Machine-learning estimates:

We ran ML-r²SCAN+rVV10 on non-crystalline Ge0.14As0.19Te0.41Se0.26 (remark: a learned potential made the glass) and found that its Young's modulus E is 18 GPa. When amorphous In75Mo20B5 oxide is calculated with ML-r²SCAN+rVV10 (remark: a learned potential made the glass), the Young's modulus E is 91 GPa. We ran ML-r²SCAN+rVV10 on amorphous Ge15Si10S43Te32 (remark: a learned potential made the glass) and found that its Young's modulus E is 16 GPa. We ran ML-r²SCAN+rVV10 on non-crystalline Si0.45Ge0.25La0.21B0.09O1.85 (remark: a learned potential made the glass) and found that its Young's modulus E is 62 GPa. We ran ML-r²SCAN+rVV10 on amorphous Si78Al16B6 oxynitride with 44% N (remark: a learned potential made the glass) and found that its Young's modulus E is 149 GPa. We ran ML-r²SCAN+rVV10 on non-crystalline Ge0.08Si0.04Te0.32S0.56 (remark: a learned potential made the glass) and found that its Young's modulus E is 15 GPa. When amorphous Si67N20H13 at 2.407 g/cm³ is calculated with ML-r²SCAN+rVV10 (remark: a learned potential made the glass), the Young's modulus E is 124 GPa. When non-crystalline Zn0.14Sb0.17Te0.59Se0.1 is calculated with ML-r²SCAN+rVV10 (remark: a learned potential made the glass), the Young's modulus E is 23 GPa.